Estimated by a model fitted to DFT

{"formula": "Si", "case": "B_Si–S_Si complex", "xc": "estimated HSE06", "Eb (energy cost of separating the pair) for neutral pair from neutral constituents [eV]": 1.4}
{"formula": "HfO2", "sg": "Pca21", "case": "Na on Hf's site next to interstitial F", "xc": "ML-HSE06", "Eb (energy cost of separating the pair) for (Na_Hf–F_i)²⁻ formed from Na_Hf¹⁻ + F_i¹⁻ [eV]": 1.51}
{"formula": "4H-SiC", "case": "B_Si–N_i complex", "xc": "ML-predicted HSE06", "Eb (energy cost of separating the pair) for neutral pair from neutral constituents [eV]": 2.94}
{"formula": "GaN", "case": "Sn_Ga–Be_i complex", "xc": "estimated HSE06", "Eb (energy cost of separating the pair) for neutral pair from neutral constituents [eV]": 0.06}